Estimates for ideal, clean interfaces

We ran estimated r2SCAN+rVV10 on a Ge(111) (Fd3̄m)/La₂O₂Te(101) (I4/mmm) stack and found that its separation work is 0.7 J m-2.

We ran estimated r2SCAN+rVV10 on R-3 Pd20Te7(01-12) on P6422 TaSi2(10-10) and found that its separation work is 3.3 J m-2.

We ran estimated r2SCAN+rVV10 on an YZn(111) (Pm3̄m)/InGaSb₂(100) (P4̄m2) [zincblende (110)] stack (remark: this method failed a lab check: work of separation) and found that its separation work is 2.2 J m-2.

We ran estimated r2SCAN+rVV10 on a BaAg₅(112̄1) (P6/mmm)/ScNi₂(111) (Fd3̄m) stack and found that its separation work is 2.3 J m-2.

We ran estimated r2SCAN+rVV10 on P213 RhSi(110) on P42/mmc PtS(110) (remark: this method failed a lab check: work of separation) and found that its separation work is 2 J m-2.

We ran estimated r2SCAN+rVV10 on an AgI(110) (F4̄3m)/ZnSnSb₂(110) (I4̄2d) stack and found that its separation work is 0.7 J m-2.

When an IrO₂(100) (P4₂/mnm)/TmNiSb(110) (F4̄3m) stack is calculated with estimated r2SCAN+rVV10 (remark: this method failed a lab check: work of separation), the separation work is 3.4 J m-2.

When a Pd₃Sn(100) (Pm3̄m)/TiAlN₂(001) (P4/mmm) [rock salt (100)] stack is calculated with estimated r2SCAN+rVV10, the separation work is 3.3 J m-2.

We ran estimated r2SCAN+rVV10 on P3121 GaAsO4(01-12) on F-43m BeS(110) and found that its separation work is 1.3 J m-2.

We ran estimated r2SCAN+rVV10 on C2/m NbAs2(20-1) on P63/mmc Hf(10-10) and found that its separation work is 3.7 J m-2.

We ran estimated r2SCAN+rVV10 on a Mo₃Ga(111) (Pm3̄n)/Mo₃Ge(111) (Pm3̄n) stack and found that its separation work is 5.8 J m-2.

We ran estimated r2SCAN+rVV10 on a Pt₂Ge₃(100) (Pnma)/Al(111) (Fm3̄m) stack and found that its separation work is 2.7 J m-2.